According to ML-RPBE, a (11-20)-oriented Ca1 Se4 Tl2 surface (R-3m) has a DFT-RPBE adsorption energy E_ads of O of 1.5 eV.
According to ML-r2SCAN with HSE06 band edges, YC2/InAlP2(001) (remark: this method failed a lab check) has an electron injection barrier of 0.9 eV.
At the ML-HSE level, H3 O3 Sc1 (P6_3/m) shows an optical dielectric constant of 3.1.
According to ML-r2SCAN and r2SCAN+rVV10, BaSbS2F (P-1) has a static k value of 15.